Machine-learning estimates, not calculations

crystal  space group  system  theory  remark  result
SiC  P63mc  S migration by the vacancy mechanism, 4H, on C's site, paired with a vacancy of C, charge 0  surrogate HSE06  -  migration barrier 3.94 eV
Sc2O3  Ia-3  La migration by the vacancy mechanism, bixbyite, on Sc's site, paired with a vacancy of Sc, charge -3  surrogate HSE06  -  migration barrier 2.84 eV
α-tin monoxide  P4/nmm  $\mathrm{Mn_{Sn}}$-$\mathrm{Vac_{O}}$ complex  ML-HSE06  shallow levels aren't counted  (-1/0) charge transition level above the VBM 0.6 eV
α-calcium fluoride  -  $\mathrm{Si_{Ca}}$-$\mathrm{Cu_{i}}$ complex  ML-estimated HSE06  -  E$_{bind}$ (Fermi energy at the conduction band edge, energy released on pairing) 1.78 eV
monoclinic hafnium oxide  P2$_1$/c  $\mathrm{Sc_{Hf}}$-$\mathrm{Ta_{Hf}}$ complex  ML-HSE06  -  E$_{bind}$ (Fermi energy at mid-gap, energy released on pairing) 0.29 eV
Si2N2O  Cmc21  S on N's site next to interstitial Cu  surrogate HSE06  shallow levels aren't counted  (0/+2) charge transition level below the CBM 3.15 eV
aluminum nitride  P6$_3$mc  nickel diffusing interstitially, wurtzite, charge state +1  ML-predicted HSE06  -  migration barrier 1.03 eV
alumina  C2/m  iodine diffusing interstitially, θ-phase, charge state -1  ML-predicted r²SCAN  -  migration barrier 1.07 eV
monoclinic gallium oxide  -  $\mathrm{F_{O}}$-$\mathrm{Ta_{Ga}}$ complex  ML-HSE06  -  E$_{bind}$ (Fermi level at the host's own trapped hole's level, energy released on pairing) -1.01 eV
diamond-cubic germanium  -  $\mathrm{P_{Ge}}$-$\mathrm{C_{i}}$ complex  estimated HSE06  shallow levels aren't counted  (0/+1) charge transition level above the VBM 0.35 eV
rutile titanium dioxide  P4$_2$/mnm  $\mathrm{Ta_{Ti}}$-$\mathrm{W_{Ti}}$ complex  estimated HSE06  shallow levels aren't counted  (-1/0) charge transition level above the VBM 3.27 eV
InGaZnO4  P2/m  Be on Zn's site next to a vacancy of Ga, an ordered alloy  ML-estimated HSE06  -  E$_{bind}$ ($\mathrm{Be_{Zn}}^{×}$ + $\mathrm{Vac_{Ga}}$′′ -> ($\mathrm{Be_{Zn}}$–$\mathrm{Vac_{Ga}}$)′′, energy released on pairing) 0.31 eV
bixbyite In2O3  Ia-3  Ca on In's site next to interstitial Fe  ML-estimated HSE06  -  E$_{bind}$ (neutral pair from neutral constituents, energy released on pairing) 2.68 eV
rutile SnO2  P42/mnm  Zn on Sn's site next to interstitial Cr  ML-predicted HSE06  shallow levels aren't counted  (+1/+2) charge transition level above the VBM 0.43 eV
HfSiO4  I41/amd  Al on Si's site next to Ga on Hf's site  estimated HSE06  -  E$_{bind}$ ($\mathrm{Al_{Si}}^{×}$ + $\mathrm{Ga_{Hf}}^{•}$ -> ($\mathrm{Al_{Si}}$–$\mathrm{Ga_{Hf}}$)$^{•}$, energy released on pairing) 0.83 eV
diamond cubic Si  Fd-3m  Ag on Si's site next to Pt on Si's site  surrogate HSE06  shallow levels aren't counted  (-1/0) charge transition level above the VBM 0.62 eV
2H-MoS2  P63/mmc  Hf on Mo's site next to Ti on Mo's site  ML-estimated HSE06  -  E$_{bind}$ ($\mathrm{Hf_{Mo}}^{×}$ + $\mathrm{Ti_{Mo}}^{×}$ -> ($\mathrm{Hf_{Mo}}$–$\mathrm{Ti_{Mo}}$)$^{×}$, energy released on pairing) 0.17 eV
cubic boron arsenide  F$\bar{4}$3m  $\mathrm{Mg_{B}}$-$\mathrm{Na_{i}}$ complex  ML-predicted HSE06  -  E$_{bind}$ (Fermi energy at the valence band edge, energy released on pairing) 0.81 eV
tantalum nitride  P$\bar{6}$m2  diffusion of nitrogen-site gold via nitrogen vacancies, WC-type  ML-estimated r²SCAN  -  migration barrier 4.95 eV
zinc-blende CdTe  F-43m  Mg on Cd's site next to Si on Cd's site  surrogate HSE06  shallow levels aren't counted  (0/+2) charge transition level above the VBM 1.3 eV
alpha-quartz silica  P3$_2$21  $\mathrm{Sc_{Si}}$-$\mathrm{C_{i}}$ complex  estimated HSE06  -  E$_{bind}$ (Fermi energy at the conduction band edge, energy released on pairing) -0.63 eV
monoclinic ZrO2  P21/c  Ba on Zr's site next to Ti on Zr's site  estimated HSE06  shallow levels aren't counted  (-3/-2) charge transition level above the VBM 4.38 eV
boron nitride  F$\bar{4}$3m  bromine diffusing interstitially, zinc-blende, charge state -1  ML-r²SCAN  -  migration barrier 2.32 eV
tungstenite (tungsten disulfide)  P6$_3$/mmc  $\mathrm{In_{W}}$-$\mathrm{Zr_{W}}$ complex  ML-predicted HSE06  -  E$_{bind}$ ($\mathrm{In_{W}}$′ + $\mathrm{Zr_{W}}$′′ -> ($\mathrm{In_{W}}$–$\mathrm{Zr_{W}}$)′′′, energy released on pairing) -0.88 eV
Cu2O  Pn-3m  Mo on Cu's site next to interstitial Fe  surrogate HSE06  shallow levels aren't counted  (+1/+2) charge transition level above the VBM 0.61 eV
titanium carbide  Fm$\bar{3}$m  diffusion of titanium-site sulfur via titanium vacancies, rock-salt  ML-estimated r²SCAN  -  migration barrier 5.24 eV
gallium phosphide  F$\bar{4}$3m  diffusion of phosphorus-site fluorine via phosphorus vacancies, zinc-blende, charge state +3  ML-HSE06  -  migration barrier 2.45 eV
HfZrO4  Pc  In on Zr's site next to Zn on Zr's site, an ordered alloy  ML-HSE06  shallow levels aren't counted  (-3/-1) charge transition level below the CBM 4.12 eV
quartz-type germanium dioxide  -  $\mathrm{N_{O}}$-$\mathrm{K_{i}}$ complex  surrogate HSE06  shallow levels aren't counted  (+1/+2) charge transition level above the VBM 0.61 eV
2H-tungsten diselenide  -  $\mathrm{Ca_{W}}$-$\mathrm{Ti_{W}}$ complex  ML-HSE06  -  E$_{bind}$ ($\mathrm{Ca_{W}}$′′ + $\mathrm{Ti_{W}}$′ -> ($\mathrm{Ca_{W}}$–$\mathrm{Ti_{W}}$)′′′, energy released on pairing) -0.43 eV
carbon  Fd$\bar{3}$m  $\mathrm{As_{C}}$-$\mathrm{Pt_{C}}$ complex  surrogate HSE06  shallow levels aren't counted  (-1/0) charge transition level above the VBM 3.11 eV
zinc-blende GaAs  F-43m  Li on Ga's site next to S on As's site  ML-estimated HSE06  -  E$_{bind}$ (Fermi energy at the conduction band edge, energy released on pairing) 1.18 eV